These calculated values have been blurred a little, so none is exact

- monoclinic HfO2, W on Hf's site next to interstitial H: approximate HSE06 ε(+3/+2) referenced to the valence band edge 2.51 eV